Surrogate-model predictions

PdSb2(100) deposited on Ta(100) by ML-r2SCAN+rVV10 -> work of interfacial separation 3.04 J m⁻²
CoAl(110) in contact with NaCl(001) (rock salt type) by ML-r2SCAN+rVV10 (remark: this method failed a lab check: a work of adhesion's change between two substrates) -> work of separation (WoS) 0.32 J m⁻²
NiAl(110) deposited on HfSi(001) by ML-r2SCAN+rVV10 -> work of interfacial separation 2.69 J m⁻²
R3m Sb2TeSe2(0001) on I41/a ZrGeO4(112) by ML-r2SCAN+rVV10 -> work of interfacial separation 0.4 J m⁻²